Surrogate-model predictions

[surrogate r²SCAN+rVV10] rhombohedral Ga2O3(01-12) covered by tetragonal Nb3Si(100) (remark: this method failed a lab check: work of separation): W_sep = 2.8 J/m^2
[surrogate r²SCAN+rVV10] tetragonal BaWO4(001) covered by B2 NdCd(110) (remark: this method failed a lab check: work of separation): W_sep = 0.97 J/m^2
[surrogate r²SCAN+rVV10] orthorhombic LaBO3(101) covered by body-centered cubic Li(100) (remark: this method failed a lab check: work of separation): W_sep = 0.99 J/m^2
[surrogate r²SCAN+rVV10] tetragonal LaOF(100) covered by tetragonal BaMoO4(001): W_sep = 0.58 J/m^2